Estimates for ideal, clean interfaces

compound	theory	remark	ideal work of separation (W_sep) [J/m2]
Co2FeAl(111)/cubic CdS(111)A interface	estimated r²SCAN+rVV10	this method failed a lab check: work of separation	1.99
InSb(100)/Sc2Se3(001) interface	estimated r²SCAN+rVV10	-	0.56
Fdd2 Y3Ge5(010) on Fm-3m Pd(100)	estimated r²SCAN+rVV10	-	3.52
Fm-3m Na2Se(111) on R3c LiTaO3(11-20)	estimated r²SCAN+rVV10	-	0.48
SrPd5(10-10)/FeBO3(10-11) interface	estimated r²SCAN+rVV10	this method failed a lab check: work of separation	2
Pm-3m SrTiO3(110) on Cc Cu2SiSe3(010)	estimated r²SCAN+rVV10	-	1.35
PbI2(0001) [4H polytype]/CuInS2(110) interface	estimated r²SCAN+rVV10	-	0.23
ZrSe3(001)/SiGe(110) interface	estimated r²SCAN+rVV10	-	0.65